# A fitted model's guesses for known or invented materials (not first-principles results)

Q: What does ML-r²SCAN give for CsCdAuTe<sub>2</sub> (Cmme)?
A: The electronic permittivity by r2SCAN is 5.89.

Q: What does ML-r²SCAN give for SnSiAs2 (Cm)?
A: The electronic permittivity is 9.6.

Task: estimate the ML-r2SCAN+rVV10 result for Sr6Cd4Te3Se2S5 (P21).
Answer: mean electron mass 0.271 m_e

Task: estimate the ML-r2SCAN+rVV10 result for RbCuAu<sub>2</sub>S<sub>2</sub> (P1).
Answer: energy of formation -0.50 eV/atom

Task: estimate the ML-r2SCAN+rVV10 result for Pm-3m SrMg(111) with a P-3m1 Ti<sub>2</sub>O(0001) overlayer (remark: this method failed a lab check).
Answer: work of separation 2.29 J/m²

Task: estimate the ML-HSE06 result for Ti2H2BrCl3 (Pca21).
Answer: predicted band gap 2.54 eV

Task: estimate the ML-r2SCAN+rVV10 result for amorphous Sn<sub>0.72</sub>Al<sub>0.22</sub>In<sub>0.06</sub>O<sub>1.86</sub> (remark: a learned potential made the glass).
Answer: density 6.08 g/cm³

Q: What does ML-r2SCAN+rVV10 with HSE06 band edges give for Ti(0001) on top of BaO(001) (rock salt type)?
A: The electron barrier is -0.13 eV.

Q: What does ML-r²SCAN give for Ba<sub>2</sub>ZnO<sub>2</sub>F<sub>2</sub> (I4/mmm)?
A: The hole mass is 0.73 m_e.

Q: What does ML-r2SCAN+rVV10 give for the Ca<sub>2</sub>GaSbTe<sub>5</sub> (111) surface (Pnma)?
A: The surface energy is 0.42 J/m2.

Q: What does ML-HSE06 give for monoclinic Y3AlCdSi5N10O2 (P2, No. 3)?
A: The predicted band gap is 4.06 eV.

Task: estimate the ML-r2SCAN+rVV10 result for B<sub>6</sub>Se<sub>6</sub>S<sub>2</sub>O (R-3m).
Answer: mean electron mass 0.57 m_e

Q: What does ML-r2SCAN+rVV10 give for the (211) surface of Pt7Te (Fm-3m)?
A: The work function is 5.06 eV.

Q: What does ML-r2SCAN+rVV10 give for Cu3Au(111) on CaMoO4(001) (scheelite structure) (remark: this method failed a lab check)?
A: The work of separation is 0.53 J/m².

Task: estimate the ML-r²SCAN result for crystalline NiRh on amorphous Al2O3 with 2 O/nm² between them (remark: a learned potential made the glass).
Answer: unrelaxed work of separation 1.52 J/m²

Q: What does ML-r2SCAN+rVV10 give for C12H9AgN4O3 (P-1)?
A: The mean electron mass is 5.7 m_e.

Q: What does ML-r²SCAN give for Ba2PdO2Se2 (C2/m) (at 300 K)?
A: The isotopically pure lattice thermal conductivity is 3.3 W/(m K).

Q: What does ML-HSEsol give for MgGa<sub>2</sub>GeP<sub>4</sub> (Pmn2<sub>1</sub>)?
A: The predicted band gap is 2.08 eV.

Task: estimate the ML-r2SCAN with HSE06 band edges result for a Cu vacancy defect (Vac<sub>Cu</sub>) in Sr<sub>2</sub>CuGaO<sub>3</sub>S (P4/nmm) (under the most favorable growth conditions for the defect) (remark: further charges may be stable).
Answer: formation energy with Fermi level in mid gap -0.21 eV

Q: What does ML-r²SCAN give for Ir in Ti at 500 K?
A: The free energy of segregation to grain boundaries is -0.53 eV.

Task: estimate the ML-r²SCAN result for Ru3Al on amorphous SiO2 (remark: a learned potential made the glass).
Answer: unrelaxed work of separation 0.96 J/m²

Task: estimate the ML-r2SCAN+rVV10 result for CsBr (Fm-3m) (remark: without LO-TO splitting).
Answer: top optical phonon 105 cm-1

Q: What does ML-r²SCAN give for IMnO<sub>4</sub> (P2<sub>1</sub>/c)?
A: The mean electron mass is 1.53 m_e.

Q: What does ML-HSE06 with spin–orbit coupling give for In0.25Ga0.75As0.625P0.375/Ge on AlP(001) (remark: this method failed a lab check)?
A: The hole barrier from the first layer into the second is -0.74 eV.